Machine-learning estimates for known or invented materials (not calculations)

| Compound | Symmetry | System | Theory | Remark | Result |
|---|---|---|---|---|---|
| MgInBi2Pd14Pt14 | P4/mmm, #123 | - | ML-DFT (r2SCAN) | - | plasma frequency 3.4 eV |
| SrCoSn | P-62m | (20-21) surface | ML-DFT (r2SCAN) | - | adsorption energy of OH by r2SCAN -1.8 eV |
| ordered Hg0.75Zn0.25S | P-43m, #215 | Th-for-Zn substitution (Th_Zn) | ML-r2SCAN+rVV10 with HSE06 band edges | further charges may be stable | transition level above valence band (+1/0) 1.0 eV |
| MoIr3 on an AlGaN2 (10-10) substrate | - | - | ML-DFT (r2SCAN) | - | interface energy 2.6 J/m² |